Machine-learning estimates, not calculations

[estimated HSE06] o-HfO2 (Pca21), substitutional S on the O site and the Ta_Hf substitutional defect on neighbouring sites (remark: shallow levels aren't counted): transition level below conduction band (-1/-2) = 0.91 eV
[estimated HSE06] zinc-blende GaAs (F-43m), nearest-neighbor pair of an As vacancy and As replacing a Ga atom (remark: shallow levels aren't counted): transition level below conduction band (0/-1) = 0.42 eV